Task: estimate the ML-r²SCAN+U result for MoP₄O₁₂ (C2/c).
Answer: mean-field ordering temperature 5 K

Q: What does ML-r²SCAN give for Be3Te4Pd8Ru2Au (C2/c)?
A: The mean-field ordering temperature is 86 K.